Estimates from a network trained on simulations for materials that may not exist (not first-principles results):

ML-DFT-r2SCAN run on CaIn3Sn2 (Cmmm), (001) slab finished: work function φ = 3.91 eV
ML-DFT-HSE06 run on Rb2ZnPdF6 (Fm-3m) finished: predicted VBM–CBM gap = 3.60 eV
ML-DFT-r2SCAN run on Ca2Ag3Ga4Sn (P-4m2) finished: formation energy = -0.31 eV atom⁻¹
an ML model of a learned potential run on a-Sr0.59Si0.41O0.795N0.41 finished: ρ_mass = 3.93 g/cm3
ML-DFT-r2SCAN run on amorphous Ni61P21C11B7 alloy (remark: a learned potential made the glass) finished: energy of formation from the elements = -0.13 eV atom⁻¹
ML-r²SCAN+rVV10 run on HfCo2Bi (Pmma) finished: formation energy = -0.17 eV atom⁻¹
ML-r²SCAN+rVV10 run on UCr2O6 (C2/m), (11-1) slab, from the bulk band edges finished: ionization potential (IP) = 6.02 eV
ML-r²SCAN+rVV10 run on rubidium germanium iodide (110) [Pm-3m] on top of indium tantalate (110) [P2/c] (remark: this method failed a lab check) finished: interface separation energy = 0.45 J/m^2
ML-DFT (LDA) run on Ge4Se3S (P-1) finished: shear modulus G = 22.6 GPa
ML-r²SCAN+rVV10 run on Ca2Zn(NO4)2·2H2O (P-1) finished: bulk modulus K = 55 GPa
ML-r²SCAN+rVV10 run on a-Ga18As25P57 (remark: a learned potential made the glass) finished: mass density ρm = 3.82 g/cm3
ML-DFT-r2SCAN run on Sr6CdHf(BO3)6 (R-3) (remark: without LO-TO splitting) finished: top zone-centre optical mode = 1337 cm⁻¹